MnSr₂OS₃ (P2) / ML-r2SCAN+U (remark: without LO-TO splitting) / highest optical phonon frequency at Γ: 603 1/cm
CaCsCl₃ (C2/c) / ML-r2SCAN+U+rVV10 (remark: without LO-TO splitting) / highest optical phonon frequency at Γ: 287 1/cm